Estimates, from a fitted model

For each compound: ML-estimated high-frequency relative permittivity; ML-estimated shear modulus [GPa]; ML-estimated Young's modulus [GPa]
Ag2CdSnS4: 6.1 15.1 41.3
Na3In4Br15: 3.09 5.7 14.8
Tb2Se3: 8.6 34.3 86
Y3Tm3Zn2Te2O15: 3.93 52 137
Ba4Sn4Ni3SiO13: 4.58 32.6 81
Al0.78In0.22N: 4.55 106 264
RhGaO3: 6.6 93 243
NdAlSe3: 7.4 28.5 72
CoTeP: 20.6 94 224
Y2Zr2Se2O5: 5.4 61 155
Zn2Ni2In12O22: 4.06 62 166
Ba2Mg2Co12O22: 5.5 56 147
Pb0.59Sn0.41Te: 39.1 23.8 62
EuMn5P6O17: 2.90 39.2 98
Ba3NiBr2O9: 3.59 30.7 77
NaNdW2S6: 9.0 31.6 78